Al2ZnTiO6 (110) (P21/c) was studied in an ML model of the study of adsorption in HSE06+D4 (starting from r2SCAN's structures), where its OH adsorption energy (HSE06+D4) equals 1.28 eV. Within an ML model of the study of adsorption in HSE06+D4 (starting from r2SCAN's structures), CuAu2Al3 (001) (C2/m) is found to have a H adsorption energy (HSE06+D4) of -0.23 eV. The (110) surface of NiMg2O4 (I41/amd) was studied in ML-RPBE, where its ΔE_ads(OH) at the RPBE level equals 1.09 eV. Nb2CuP2 (31-1) (C2/m) was studied in ML-RPBE, where its RPBE adsorption energy of H equals -0.44 eV. Co2PtTe4 (100) (Fd-3m) was studied in ML-r2SCAN meta-GGA, where its DFT-r2SCAN adsorption energy of atomic sulfur equals 0.04 eV. magnesium silicon arsenide (110) (P-1) was studied in ML-RPBE, where its ΔE_ads(CO) at the RPBE level equals -0.36 eV. Within ML-RPBE, Ti4N5 (121) (I4/m) is found to have a RPBE adsorption energy of H of -0.47 eV. The (0001) surface of Y4Bi2SbAs (P-3m1) was studied in ML-RPBE, where its RPBE adsorption energy of N equals -0.53 eV. Within ML-r2SCAN meta-GGA, BaPdAs (10-12) (P63/mmc) is found to have a DFT-r2SCAN CH3 adsorption energy of 0.67 eV. vanadium disilicide (0001) (P6422) was studied in ML-RPBE, where its ΔE_ads(CO) at the RPBE level equals -1.58 eV. The (001) surface of Se2Po (I4/mmm) was studied in an ML model of the study of adsorption in HSE06+D4 (starting from r2SCAN's structures), where its O adsorption energy (HSE06+D4) equals 2.17 eV. Within ML-RPBE, Co2Sc2O3S2 (051) (Imm2) is found to have a RPBE adsorption energy of H of 0.23 eV. Within an ML model of the study of adsorption in HSE06+D4 (starting from r2SCAN's structures), the (111) surface of SrBa3 (Pm-3m) is found to have a H adsorption energy (HSE06+D4) of -0.76 eV. NbCoAs (001) (Pnma) was studied in ML-r2SCAN meta-GGA, where its DFT-r2SCAN CO adsorption energy equals -2.36 eV. The (31-3) surface of Ni8GaSb2 (C2/m) was studied in ML-r2SCAN meta-GGA, where its DFT-r2SCAN adsorption energy of atomic carbon equals 2.05 eV. The (331) surface of Hf3Zn3C (Fd-3m) was studied in ML-BEEF-vdW, on RPBE's structures, where its adsorption energy ΔE_N calculated with the BEEF-vdW functional equals -2.87 eV. Mg2CrN3 (01-1) (P-1) was studied in ML-RPBE, where its RPBE adsorption energy of N equals 1.53 eV. Within ML-RPBE, La3Rh12US16 (211) (Fm-3) is found to have a RPBE adsorption energy of O of -0.26 eV. The (113) surface of BeGa5Si4 (P4/mmm) was studied in ML-RPBE, where its RPBE adsorption energy of N equals -0.44 eV. Within ML-RPBE, Sr3Cu3IrAu3 (20-1) (C2/m) is found to have a ΔE_ads(CH3) at the RPBE level of 0.68 eV. Within an ML model of the study of adsorption in HSE06 (starting from r2SCAN's structures), Na4Mn5O12 (24-1) (C2/c) is found to have a CO adsorption energy (HSE06) of -0.76 eV. Within ML-RPBE, Y6PtAs2Te3 (20-1) (C2/m) is found to have a RPBE adsorption energy of H of -0.50 eV. Within an ML model of the study of adsorption in HSE06 (starting from r2SCAN's structures), Co2Sb3 (0001) (R-3c) is found to have a CO adsorption energy (HSE06) of -1.45 eV. The (11-22) surface of PdSb (P63/mmc) was studied in ML-r2SCAN meta-GGA, where its DFT-r2SCAN adsorption energy of atomic sulfur equals -0.21 eV. Bi2RuO5 (001) (Pnma) was studied in an ML model of the study of adsorption in HSE06 (starting from r2SCAN's structures), where its CO adsorption energy (HSE06) equals -0.38 eV. YHfNi2 (301) (P4/mmm) was studied in ML-r2SCAN meta-GGA, where its DFT-r2SCAN adsorption energy of atomic fluorine equals -2.90 eV. The (102) surface of YPdAs2 (P4/nmm) was studied in an ML model of the study of adsorption in HSE06 (starting from r2SCAN's structures), where its CO adsorption energy (HSE06) equals -0.88 eV. Within an ML model of the study of adsorption in HSE06 (starting from r2SCAN's structures), the (40-1) surface of MgTaPd4 (C2/m) is found to have a H adsorption energy (HSE06) of -0.68 eV. RhPt4Cu2 (10-14) (R-3m) was studied in ML-BEEF-vdW, on RPBE's structures, where its E_ads of HCOO (BEEF-vdW) equals -0.85 eV. Within ML-RPBE, La2RhSi3 (001) (Fmmm) is found to have a RPBE adsorption energy of S of -2.60 eV. Within an ML model of the study of adsorption in HSE06+D4 (starting from r2SCAN's structures), copper pyrovanadate (010) (C2) is found to have a CO adsorption energy (HSE06+D4) of -0.58 eV. Within an ML model of the study of adsorption in HSE06 (starting from r2SCAN+rVV10's structures), MgSnP2 (100) (I-42d) is found to have a H adsorption energy (HSE06) of -0.44 eV.